## monoclinic C10H10N2O2S (space group Cc, No. 9)
ML-r2SCAN+rVV10 results
predicted electronic band gap: 3.07 eV

## triclinic Rb7Mg3O8 (rubidium magnesium oxide) (space group P-1, No. 2)
ML-DFT-r2SCAN results
effective mass (holes): 12.3 m₀